Learned estimates of DFT results

formula  symmetry  system  theory  formation energy of a close antisite pair [eV]
LaNi2Pt intermetallic  R-3m, No. 166  single Ni ↔ La site swap, charge: 0  ML-r²SCAN  3.97
Cu6NiWS8 (copper nickel tungsten sulfide)  F-43m, No. 216  single Cu ↔ Ni site swap, charge: 0  ML-r²SCAN  0.44
Ca3Ni4Sc4  I-43m  Sc and Ni on each other's sites, charge: 0  ML-r²SCAN  1.85
Lu2Sb7O6  C2/m, No. 12  single Lu ↔ Sb site swap, charge: 0  ML-r²SCAN  3.62
Ru2Sc3 intermetallic  P-4c2, No. 116  single Sc ↔ Ru site swap, charge: 0  ML-r²SCAN  2.25
CuZn2InSe4  I-42m  Cu and Zn on each other's sites, charge: 0  ML-r²SCAN  0.18
ordered ZnGa0.5Al0.5  F-43m, No. 216  single Ga ↔ Zn site swap, charge: 0  ML-r²SCAN  0.00
magnesium selenide (MgSe)  I4/mcm, No. 140  single Mg ↔ Se site swap, charge: 0  ML-r²SCAN  6.68
Ca5OS4  I4/mmm  S and O on each other's sites, charge: 0  ML-r²SCAN  2.09
SrHf21Cu7Rh2Se46  P6_322, No. 182  single Cu ↔ Hf site swap, charge: 0  ML-r²SCAN  1.35
Hg2CdMgS4 (mercury cadmium magnesium sulfide)  I-42m, No. 121  single Cd ↔ Hg site swap, charge: 0  ML-r²SCAN  -0.05
Ca6SbRh(NdO3)6  R-3, No. 148  single Ca ↔ Sb site swap, charge: 0  ML-r²SCAN  0.59
Pt3Sb2 (platinum antimonide)  Ibam, No. 72  single Pt ↔ Sb site swap, charge: 0  ML-r²SCAN  2.23
CaMnGe  P4/nmm  Ge and Mn on each other's sites, charge: 0  ML-r²SCAN  3.11
Ca(BrO3)2  C2, No. 5  single Ca ↔ Br site swap, charge: 0  ML-r²SCAN  2.65
Li2Zn3Ge2S8  Aea2, No. 41  single Ge ↔ Zn site swap, charge: 0  ML-r²SCAN  1.20
Ba3Sr3VAsS10  P3_221, No. 154  single Ba ↔ V site swap, charge: 0  ML-r2SCAN+rVV10  3.47
Mn9Zn7Sb8 (manganese zinc antimonide)  Fm-3m, No. 225  single Mn ↔ Zn site swap, charge: 0  ML-r²SCAN  0.43
BaScCu2 intermetallic  P4/mmm, No. 123  single Ba ↔ Sc site swap, charge: 0  ML-r²SCAN  1.56
BaPd3(BO3)2F2  P-3, No. 147  single B ↔ Pd site swap, charge: 0  ML-r²SCAN  4.48
CoSn intermetallic  Pm-3m, No. 221  single Co ↔ Sn site swap, charge: 0  ML-r²SCAN  2.35
YAgZnIn  F-43m  Zn and Ag on each other's sites, charge: 0  ML-r²SCAN  0.17
HfHg intermetallic  Pm-3m, No. 221  single Hg ↔ Hf site swap, charge: 0  ML-r²SCAN  1.57
Sr2FeRuO6 (strontium iron ruthenium oxide)  P1, No. 1  single Fe ↔ Ru site swap, charge: 0  ML-r²SCAN  0.46
ZrAlSn intermetallic  I4_1md, No. 109  single Al ↔ Sn site swap, charge: 0  ML-r²SCAN  0.16
Ce3CBi  Pm-3m, No. 221  single C ↔ Bi site swap, charge: 0  ML-r²SCAN  4.38
Al2Si3 (aluminum silicide)  Pbcn, No. 60  single Al ↔ Si site swap, charge: 0  ML-r²SCAN  0.76
La2Zr2O7  Fd-3m  Zr and La on each other's sites, charge: 0  ML-r²SCAN  1.90
Sc2ZrCo3 intermetallic  P-3m1, No. 164  single Sc ↔ Zr site swap, charge: 0  ML-r²SCAN  0.14
CaNi3C2 (calcium nickel carbide)  P6_422, No. 181  single Ca ↔ Ni site swap, charge: 0  ML-r²SCAN  3.76
CsPbAs (cesium lead arsenide)  R3m, No. 160  single Cs ↔ Pb site swap, charge: 0  ML-r²SCAN  1.23
Al2SnO4 (aluminum tin oxide)  Fd-3m, No. 227  single Al ↔ Sn site swap, charge: 0  ML-r²SCAN  2.98